Output of a DFT surrogate for real and hypothetical materials (not calculations)

crystal & method & remark & effective metal work function [eV] \\
\hline
CuTa on amorphous SiO2 & ML-r2SCAN meta-GGA & a learned potential made the glass; this method failed a lab check & 4.06 \\
largely disordered Hf$_3$Ca electrode on amorphous Al$_2$O$_3$, interfacial oxygen 4.5 nm⁻² & ML-r2SCAN meta-GGA & a learned potential made the glass; this method failed a lab check & 3.28 \\
BaSb electrode on amorphous ZrO$_2$, interfacial oxygen 2 nm⁻² & ML-r2SCAN meta-GGA & a learned potential made the glass; this method failed a lab check & 3.83 \\
largely disordered BeHf electrode on amorphous HfO$_2$, interfacial oxygen 4.5 nm⁻² & ML-r2SCAN meta-GGA & a learned potential made the glass; this method failed a lab check & 3.53 \\
crystalline TiVN2 on amorphous Al2O3 & ML-r2SCAN meta-GGA & a learned potential made the glass; this method failed a lab check & 3.62 \\
Ru$_3$Ga electrode on amorphous HfO$_2$ & ML-r2SCAN meta-GGA & a learned potential made the glass; this method failed a lab check & 4.29 \\
crystalline Ta3MoC4 on amorphous Al2O3 & ML-r2SCAN meta-GGA & a learned potential made the glass; this method failed a lab check & 3.97 \\
InZr electrode on amorphous HfO$_2$ & ML-r2SCAN meta-GGA & a learned potential made the glass; this method failed a lab check & 3.65 \\
CoMn electrode on amorphous ZrO$_2$, interfacial oxygen 7 nm⁻² & ML-r2SCAN meta-GGA & a learned potential made the glass; this method failed a lab check & 4.84 \\
HfAl electrode on amorphous ZrO$_2$ & ML-r2SCAN meta-GGA & a learned potential made the glass; this method failed a lab check & 3.78 \\
crystalline Mo$_3$Mg electrode on amorphous HfO$_2$ & ML-r2SCAN meta-GGA & a learned potential made the glass; this method failed a lab check & 3.82 \\
crystalline HfN electrode on amorphous Al$_2$O$_3$, interfacial oxygen 2 nm⁻² & ML-r2SCAN meta-GGA & a learned potential made the glass; this method failed a lab check & 3.49 \\